Estimated by a model fitted to DFT

## monoclinic HfO2, Cd(Hf)–F(i) complex
ML-HSE06 results
E_bind (Fermi level in the middle of the gap, positive = bound): -0.08 eV

## 3C-SiC in F-43m, #216, P(Si)–Pt(C) complex
ML-predicted HSE06 results
E_bind (P(Si)^{•} + Pt(C)^{••} → (P(Si)–Pt(C))^{•••}, positive = bound): -0.59 eV